Within ML-r²SCAN, the (001) surface of AgHg2AlS4 (I-42m) is found to have an ionization energy of 5.80 eV.

Mercury-site copper in AgHg₂GaS₄ (No. 121) (optimal growth conditions for forming the defect) was studied in ML-r²SCAN with HSE06 band edges (remark: further charges may be stable), where its formation energy with Fermi level in mid gap equals 0.39 eV.

Within ML-r²SCAN, C₂₄Cr₅VO₃₆ (No. 147) is found to have a formation energy of -1.19 eV per atom.

Within ML-r²SCAN, HfGe2 on InGaAs2(001) is found to have an interface energy of 0.06 J/m².

Within ML-r²SCAN+rVV10, the MgWO₄(010)/GeSe(100) interface (remark: this method failed a lab check) is found to have a work of separation of 0.36 J/m².

Within ML-r²SCAN+D3, amorphous germanium-antimony-selenium (25 at.% Ge, 16 at.% Sb and 59 at.% Se) (remark: a learned potential made the glass) is found to have a formation energy of -0.17 eV/atom.

Within ML-r²SCAN, a (11-23)-oriented Ni₃Pt₂H surface (No. 160) is found to have a surface energy of 1.59 J/m².

the Rh(Pd) alloy at 400 K was studied in ML-r²SCAN, where its free energy of segregation to grain boundaries equals -0.25 eV.

Within ML-r²SCAN+rVV10, a (10-2)-oriented Ba₂GeSb₂ surface (No. 14) (from the bulk band edges) is found to have an ionization energy of 3.23 eV.

Within ML-r²SCAN, Mg8Ag2Ga (Immm) is found to have a plasma frequency of 5.57 eV.

iron-molybdenum-boron-phosphorus metallic glass (67 at.% Fe, 9 at.% Mo, 3 at.% B and 21 at.% P) was studied in ML-r²SCAN (remark: a learned potential made the glass), where its density equals 7.32 g/cm³.

Ir(001) bonded to NbB(010) was studied in ML-r²SCAN+rVV10 (remark: this method failed a lab check), where its work of separation equals 5.84 J/m².

BiCrBPTe₆ (No. 2) was studied in ML-r²SCAN+rVV10, where its electron effective mass equals 0.82 electron masses.

Ta₂Ti₃InMo₄ (No. 6) was studied in ML-r²SCAN, where its formation energy equals -0.10 eV per atom.

Oxygen on the cadmium site in Cd₃O₂S (No. 9) was studied in ML-r²SCAN+rVV10 with HSE06 band edges (remark: further charges may be stable), where its transition level above valence band (+1/0) equals 0.73 eV.

Within ML-r²SCAN with HSE06 band edges, an aluminum vacancy in Zn₇Al₂₂O₄₀ (No. 1) (remark: further charges may be stable) is found to have a transition level above valence band (+1/0) of 0.53 eV.